Task: estimate the ML-r2SCAN meta-GGA result for a-B10Co86Ge4 (remark: a learned potential made the glass).
Answer: density 8.6 g/cm³

Task: estimate the ML-r2SCAN+rVV10 result for amorphous Si68Ba32 oxynitride with 48% N (remark: a learned potential made the glass).
Answer: density 3.9 g/cm³

Task: estimate the ML-r2SCAN meta-GGA result for a-B23Co39Fe16Ta22 (remark: a learned potential made the glass).
Answer: density 11.0 g/cm³

Q: What does ML-r2SCAN+rVV10 give for non-crystalline Sb6Se60Te34 (remark: a learned potential made the glass)?
A: The density is 5.0 g/cm³.

Task: estimate the ML-r2SCAN+rVV10 result for amorphous Ti57Si43 oxide (remark: a learned potential made the glass).
Answer: density 3.0 g/cm³

Q: What does ML-r2SCAN+rVV10 give for amorphous Zr47Ta35Al18 oxide (remark: a learned potential made the glass)?
A: The density is 6.2 g/cm³.

Task: estimate the ML-r2SCAN+rVV10 result for non-crystalline Ge4S28Si15Te53 (remark: a learned potential made the glass).
Answer: density 4.2 g/cm³

Q: What does ML-r2SCAN+rVV10 give for amorphous Ti28Fe27Te24Si21 oxide (remark: a learned potential made the glass)?
A: The density is 4.2 g/cm³.

Task: estimate the ML-r2SCAN meta-GGA result for a-B22Co58Y20 (remark: a learned potential made the glass).
Answer: density 6.8 g/cm³

Q: What does ML-r2SCAN meta-GGA give for a-B11Co47Cr42 (remark: a learned potential made the glass)?
A: The density is 7.6 g/cm³.

Task: estimate the ML-r2SCAN meta-GGA result for a-Co16Fe63Zr21 (remark: a learned potential made the glass).
Answer: density 7.6 g/cm³

Q: What does ML-r2SCAN meta-GGA give for a-B10Co64Fe24Si2 (remark: a learned potential made the glass)?
A: The density is 8.2 g/cm³.

Task: estimate the ML-r2SCAN+rVV10 result for non-crystalline Zr0.85Hf0.15O2 (remark: a learned potential made the glass).
Answer: density 6.1 g/cm³

Task: estimate the ML-r2SCAN meta-GGA result for non-crystalline B44Cu7Ni13Zr36 (remark: a learned potential made the glass).
Answer: density 6.5 g/cm³

Q: What does ML-r2SCAN+rVV10 give for non-crystalline Ge64Te36 (remark: a learned potential made the glass)?
A: The density is 5.4 g/cm³.

Task: estimate the ML-r2SCAN+rVV10 result for non-crystalline Hf0.54La0.29Ti0.17O1.855 (remark: a learned potential made the glass).
Answer: density 7.6 g/cm³

Q: What does ML-r2SCAN+rVV10 give for non-crystalline In0.67Bi0.24Ga0.09O1.5 (remark: a learned potential made the glass)?
A: The density is 7.2 g/cm³.

Q: What does ML-r2SCAN+rVV10 give for non-crystalline Si0.81Ta0.19O2.095 (remark: a learned potential made the glass)?
A: The density is 3.3 g/cm³.

Task: estimate the ML-r2SCAN+rVV10 result for amorphous As18Si12Te57S13 (remark: a learned potential made the glass).
Answer: density 4.7 g/cm³

Q: What does ML-r2SCAN meta-GGA give for non-crystalline B88Ta12 (remark: a learned potential made the glass)?
A: The density is 7.3 g/cm³.

Q: What does ML-r2SCAN+rVV10 give for non-crystalline Ge24S68Se8 (remark: a learned potential made the glass)?
A: The density is 2.6 g/cm³.

Q: What does ML-r2SCAN+rVV10 give for non-crystalline Si0.5Te0.34Al0.16O1.92 (remark: a learned potential made the glass)?
A: The density is 3.6 g/cm³.

Task: estimate the ML-r2SCAN+rVV10 result for non-crystalline Ge26Se37Te37 (remark: a learned potential made the glass).
Answer: density 4.8 g/cm³

Q: What does ML-r2SCAN+rVV10 give for non-crystalline C18Na9Te73 (remark: a learned potential made the glass)?
A: The density is 5.2 g/cm³.

Q: What does ML-r2SCAN+rVV10 give for non-crystalline Al0.3Ba0.26Hf0.26Zr0.18O1.59 (remark: a learned potential made the glass)?
A: The density is 5.8 g/cm³.

Task: estimate the ML-r2SCAN+rVV10 result for non-crystalline Al0.44P0.43Mg0.13O1.865 (remark: a learned potential made the glass).
Answer: density 2.7 g/cm³

Task: estimate the ML-r2SCAN+rVV10 result for amorphous Ag52Zn37Hf11 oxide (remark: a learned potential made the glass).
Answer: density 7.3 g/cm³

Q: What does ML-r2SCAN meta-GGA give for a-Al14Co46Hf40 (remark: a learned potential made the glass)?
A: The density is 11.2 g/cm³.

Q: What does ML-r2SCAN+rVV10 give for non-crystalline Si0.83Al0.09Hf0.08O1.955 (remark: a learned potential made the glass)?
A: The density is 2.7 g/cm³.

Task: estimate the ML-r2SCAN+rVV10 result for non-crystalline B0.49Y0.29Al0.22O1.5 (remark: a learned potential made the glass).
Answer: density 3.5 g/cm³

Q: What does ML-r2SCAN meta-GGA give for non-crystalline B26Fe68H6 (remark: a learned potential made the glass)?
A: The density is 7.1 g/cm³.

Task: estimate the ML-r2SCAN+rVV10 result for non-crystalline Ge29Se22Te49 (remark: a learned potential made the glass).
Answer: density 5.0 g/cm³